Q: What does ML-r2SCAN give for BaCaGe4Pd2Ru2 (P-1)?
A: The universal anisotropy index is 1.20.